Estimates, from a fitted model

ML-estimated formation energy [eV/atom]
Nb5Ru3 -0.23
Zr₂Zn₃Ni₃Se₁₀ -0.9
K₆Cd₂C₄SO₁₆ -1.9
LiCa₃InB₆H₂₈ -0.25
BiPd₃ -0.29
monoclinic Nd₅O₇ (C2/m, #12) -3.8
cobalt(III) chloride -0.9
Sm₀.₈Sc₀.₂S -2.3
TbOF -4.2
CsReBO₄ -2.1
K₂TaI₆ -1.1
TbScS₃ -2.3
La₂Sm₂O₂ -2.2
cubic TaMo₂ (Fd3̄m, #227) -0.07
tungsten monoxide -1.1
SnHgS₃ -0.42